Machine-learning estimates, not calculations

{"formula": "AgGaTe2(110) [I-42d] on top of Na2PtO2(001) [Immm]", "xc": "estimated r2SCAN+rVV10", "work of separation (WoS) [J/m²]": 0.53}
{"formula": "NbGa3(112) [I4/mmm] on top of Ba3SiO5(001) [I4/mcm]", "xc": "estimated r2SCAN+rVV10", "remark": "this method failed a lab check: work of separation", "work of separation (WoS) [J/m²]": 1.42}
{"formula": "YMg(110) [Pm-3m] on top of MgAl2Se4(0001) [R-3m]", "xc": "estimated r2SCAN+rVV10", "remark": "this method failed a lab check: work of separation", "work of separation (WoS) [J/m²]": 0.68}
{"formula": "LiGa(110) [Fd-3m] on top of Fe3O4(100) [Fd-3m]", "xc": "estimated r2SCAN+rVV10", "work of separation (WoS) [J/m²]": 1.56}
{"formula": "NbC(100) [Fm-3m] on top of NiSi(001) [Pnma]", "xc": "estimated r2SCAN+rVV10", "work of separation (WoS) [J/m²]": 2.18}
{"formula": "NaCl(100) [Fm-3m] on top of SnF4(001) [I4/mmm]", "xc": "estimated r2SCAN+rVV10", "work of separation (WoS) [J/m²]": 0.26}
{"formula": "MoO2(100) [P42/mnm] on top of HfSi(210) [Pnma]", "xc": "estimated r2SCAN+rVV10", "work of separation (WoS) [J/m²]": 1.92}
{"formula": "Pm-3m NbRh3(100) on Fm-3m LaS(100)", "xc": "estimated r2SCAN+rVV10", "work of separation (WoS) [J/m²]": 2.55}